Estimates, from a fitted model

For each compound: ML-estimated E_g [eV]; ML-estimated bulk modulus K [GPa]
AgEr12H16S8 = 2.17, 86
barium strontium arsenide (Ba2.85Sr0.15As4) = 0.57, 38.1
Li2O6SeTi = 3.62, 87
K2Pd2.88Cr0.12C3O9F2 = 2.42, 37.5
CEr6I12Rb = 0.85, 20.3
rubidium iron iodide (RbFeI4) = 2.27, 11.1
sodium europium fluoride (NaEuF3) = 3.32, 53
calcium tungsten molybdenum oxide (Ca3W2MoO10) = 1.02, 148
Li0.8Zn0.17Ge1.83Ga0.2N3 = 3.59, 142
gallium zinc manganese selenide (Ga2Zn0.95Mn0.05Se4) = 2.43, 47.0
orthorhombic Cu8Sn0.06Si0.94Te6 (Pmn2_1) = 0.93, 59
Ag3S4Sb = 1.47, 41.0
Cd6Te3As10 = 0.80, 46.4
lithium magnesium germanide (Li6Mg7Ge5) = 0.78, 45.5
hexagonal aluminum indium nitride (Al0.73In0.27N) (P6_3mc) = 3.83, 179
H4KY = 4.15, 28.2
cerium holmium selenide (CeHo3Se6) = 1.13, 69
K4Cl2O9 = 6.82, 23.6
Li2TeMo0.95Ru0.05O6 = 3.22, 42.9
orthorhombic BiSeI0.8Cl0.2 (Pnma) = 1.30, 24.3
sodium zinc sulfide (Na6ZnS4) = 3.44, 33.5
ErP2BiO8 = 4.41, 93
SrMo0.5W0.5O4 = 4.39, 71
sodium samarium chloride (NaSmCl4) = 5.96, 26.6
magnesium tin phosphide (MgSnP2) = 1.92, 63
barium sodium fluoride (BaNaF3) = 10.09, 55
sodium gadolinium telluride (NaGdTe2) = 2.13, 30.4
CsGdSiO4 = 6.33, 71
AsCd2O6Sm = 3.56, 113
cubic silver sodium fluoride (Ag0.9Na0.1F) (Fm-3m) = 2.98, 64
potassium sodium scandium iodide (K2NaScI6) = 2.79, 13.3
manganese vanadium strontium oxide (MnV2Sr2O8) = 2.14, 78